Surrogate-model predictions

[surrogate HSE06 hybrid DFT] ZrO2 in P42/nmc, Ga migration by the vacancy mechanism, tetragonal, on Zr's site, paired with a vacancy of Zr, charge -5: migration barrier = 2.59 eV
[ML-HSE06 hybrid DFT] rutile titanium dioxide in P4₂/mnm, complex of an interstitial Co atom and a Ga-for-Ti substitution (Coᵢ–Ga(Ti)): pair binding energy for (Ga(Ti)-Coᵢ) (q = +3) from Ga(Ti) (q = 0) + Coᵢ (q = +3) (energy cost of separating the pair) = 0.45 eV
[surrogate r2SCAN meta-GGA] corundum alumina, diffusion of O-site C via O vacancies, doubly positive: migration barrier = 2.58 eV
[surrogate HSE06 hybrid DFT] cubic boron arsenide in F4̄3m, complex of an interstitial H atom and an Al-for-B substitution (Hᵢ–Al(B)) (remark: shallow levels aren't counted): acceptor level (0/1-) below Ec = 0.95 eV
[ML-HSE06 hybrid DFT] diamond-cubic silicon, Lu diffusing interstitially, singly positive: migration barrier = 1.82 eV
[ML-HSE06 hybrid DFT] beta-gallium oxide, complex of the O self-interstitial and a K-for-Ga substitution (Oᵢ–K(Ga)) (remark: shallow levels aren't counted): double acceptor level (1-/2-) above Ev = 2.4 eV
[surrogate HSE06 hybrid DFT] HfZrO4 in Pc, F on O's site next to Na on Hf's site, an ordered alloy (remark: shallow levels aren't counted): transition level (0/2-) above Ev = 1.41 eV
[ML-estimated HSE06 hybrid DFT] 3C-silicon carbide in F4̄3m, complex of an O-for-C substitution and a Cr-for-Si substitution (O(C)–Cr(Si)): pair binding energy for Fermi energy at mid-gap (energy cost of separating the pair) = 0.79 eV
[estimated HSE06 hybrid DFT] wurtzite AlN in P63mc, vacancy of N next to interstitial Fe (remark: shallow levels aren't counted): donor level (1+/0) above Ev = 3.72 eV
[ML-predicted HSE06 hybrid DFT] antiferrodistortive strontium titanate, complex of a W-for-Ti substitution and a Be-for-Ti substitution (W(Ti)–Be(Ti)) (remark: shallow levels aren't counted): acceptor level (0/1-) above Ev = 3.08 eV
[ML-estimated HSE06 hybrid DFT] monoclinic hafnium oxide, complex of a La-for-Hf substitution and an In-for-Hf substitution (La(Hf)–In(Hf)) (remark: shallow levels aren't counted): donor level (1+/0) below Ec = 5.34 eV
[ML-estimated HSE06 hybrid DFT] wurtzite GaN in P63mc, Li on Ga's site next to Sn on Ga's site: pair binding energy for Fermi energy at mid-gap (energy cost of separating the pair) = 1.01 eV
[ML-estimated HSE06 hybrid DFT] zinc-blende ZnS in F-43m, B on Zn's site next to La on Zn's site (remark: shallow levels aren't counted): transition level (2+/0) above Ev = 2.69 eV
[ML-predicted HSE06 hybrid DFT] diamond-cubic Ge in Fd-3m, Li on Ge's site next to interstitial Li: pair binding energy for Fermi energy at the valence band edge (energy cost of separating the pair) = 0.83 eV
[ML-predicted HSE06 hybrid DFT] beta-silicon nitride in P6₃/m, complex of a Li-for-Si substitution and a Ga-for-N substitution (Li(Si)–Ga(N)): pair binding energy for neutral pair from neutral constituents (energy cost of separating the pair) = 6.16 eV
[ML-HSE06 hybrid DFT] boron nitride in F4̄3m, complex of a Zr-for-B substitution and an Y-for-B substitution (Zr(B)–Y(B)) (remark: shallow levels aren't counted): double donor level (2+/1+) above Ev = 0.17 eV
[estimated HSE06 hybrid DFT] wurtzite zinc oxide, complex of an interstitial Co atom and a S-for-O substitution (Coᵢ–S(O)): pair binding energy for Fermi energy at the valence band edge (energy cost of separating the pair) = 0 eV
[surrogate HSE06 hybrid DFT] diamond (carbon), complex of an interstitial Co atom and a monovacancy (Coᵢ–v(C)) (remark: shallow levels aren't counted): double acceptor level (1-/2-) below Ec = 0.42 eV
[estimated r2SCAN meta-GGA] zinc-blende gallium antimonide, Au diffusing interstitially, singly negative: migration barrier = 0.67 eV
[estimated r2SCAN meta-GGA] zinc-blende gallium arsenide, Pd diffusing interstitially, doubly positive: migration barrier = 0.55 eV
[ML-estimated HSE06 hybrid DFT] rutile GeO2 in P42/mnm, Sc on Ge's site next to a vacancy of Ge (remark: shallow levels aren't counted): donor level (1+/0) above Ev = 0.53 eV
[ML-HSE06 hybrid DFT] sphalerite zinc selenide, complex of a Ti-for-Zn substitution and a Be-for-Zn substitution (Ti(Zn)–Be(Zn)) (remark: shallow levels aren't counted): donor level (1+/0) above Ev = 1.61 eV
[estimated HSE06 hybrid DFT] α-quartz silica, Sc diffusing interstitially, singly positive: migration barrier = 0.49 eV
[ML-estimated HSE06 hybrid DFT] zinc-blende Si₀.₅Ge₀.₅, complex of a P-for-Si substitution and a Ga-for-Ge substitution (P(Si)–Ga(Ge)), compositionally ordered alloy: pair binding energy for (Ga(Ge)-P(Si)) (q = 0) from Ga(Ge) (q = -1) + P(Si) (q = +1) (energy cost of separating the pair) = 0.63 eV